Estimated by a model fitted to DFT

Task: estimate the ML-predicted r2SCAN+rVV10 result for Ni3Si(110) (Pm-3m) grown on Fe3Al(110) (Fm-3m).
Answer: ideal work of separation 4.6 J/m2

Task: estimate the ML-predicted r2SCAN+rVV10 result for Cr3C(001) (Pnma) grown on NdS(100) (Fm-3m).
Answer: ideal work of separation 2.5 J/m2

Q: What does ML-predicted r2SCAN+rVV10 give for AlTi4N3(0001) (P63/mmc) grown on HfO2(111) (Fm-3m) (remark: this method failed a lab check: work of separation)?
A: The ideal work of separation is 2.2 J/m2.

Task: estimate the ML-predicted r2SCAN+rVV10 result for 6H SiC(10-10) grown on OsP2(010) (Pnnm).
Answer: ideal work of separation 4.6 J/m2

Q: What does ML-predicted r2SCAN+rVV10 give for Fm-3m Ir(110) on Pm-3m LaPb3(110)?
A: The ideal work of separation is 3.4 J/m2.

Task: estimate the ML-predicted r2SCAN+rVV10 result for Sn(110) (I41/amd) grown on Zn(0001) (P63/mmc).
Answer: ideal work of separation 1 J/m2

Task: estimate the ML-predicted r2SCAN+rVV10 result for GaAs(111)B (F-43m) grown on InP(111)A (F-43m).
Answer: ideal work of separation 2.2 J/m2

Q: What does ML-predicted r2SCAN+rVV10 give for TaRu(111) (P4/mmm) grown on CdS(10-10) (P63mc) (remark: this method failed a lab check: work of separation)?
A: The ideal work of separation is 2 J/m2.

Q: What does ML-predicted r2SCAN+rVV10 give for CuInS2(101) (I-42d) grown on BaMgF4(010) (Cmc21)?
A: The ideal work of separation is 0.3 J/m2.

Q: What does ML-predicted r2SCAN+rVV10 give for CuAu3(100) (Pm-3m) grown on CuAl2(110) (I4/mcm)?
A: The ideal work of separation is 3.1 J/m2.

Task: estimate the ML-predicted r2SCAN+rVV10 result for LiPd(10-10) (P-6m2) grown on RuAs2(010) (Pnnm) (remark: this method failed a lab check: work of separation).
Answer: ideal work of separation 2.5 J/m2

Task: estimate the ML-predicted r2SCAN+rVV10 result for P63/mmc Hf2S(10-12) on Pm-3m RuAl(100).
Answer: ideal work of separation 5.2 J/m2

Q: What does ML-predicted r2SCAN+rVV10 give for RbSmSe2(0001) (R-3m) grown on Te(10-10) (P3121)?
A: The ideal work of separation is 0.3 J/m2.

Task: estimate the ML-predicted r2SCAN+rVV10 result for LiTl(110) (Pm-3m) grown on MoTe2(0001) (P63/mmc) (remark: this method failed a lab check: work of separation).
Answer: ideal work of separation 0.5 J/m2

Q: What does ML-predicted r2SCAN+rVV10 give for La4Ti3O12(10-14) (R-3) grown on BiOCl(001) (P4/nmm)?
A: The ideal work of separation is 0.4 J/m2.

Task: estimate the ML-predicted r2SCAN+rVV10 result for LaPb3(110) (Pm-3m) grown on InTaO4(010) (P2/c) (remark: this method failed a lab check: work of separation).
Answer: ideal work of separation 1.5 J/m2